# Values estimated by a neural network (not simulated directly)

## Ba2CaO3 (space group C2/c), Sr on Ca's site, in the growth that favours it most
ML-r2SCAN with HSE06 band edges results
remark: further charges may be stable
formation energy with the Fermi level at midgap: 0.05 eV

## Gd3NSe3 (space group Pnma), antisite Se on the N sublattice, at the defect's most favorable μ limit
ML-r2SCAN with HSE06 band edges results
remark: further charges may be stable
formation energy with the Fermi level at midgap: 0.73 eV

## Sr2ScGaS5 (space group Cmc21), H interstitial, at the defect's most favorable μ limit
ML-r2SCAN with HSE06 band edges results
remark: further charges may be stable
formation energy with the Fermi level at midgap: 1.23 eV

## CsPa3O2N4 (space group C2/c), Ir dopant on an O site, at the defect's most favorable μ limit
ML-r2SCAN with HSE06 band edges results
remark: further charges may be stable
formation energy with the Fermi level at midgap: 2.87 eV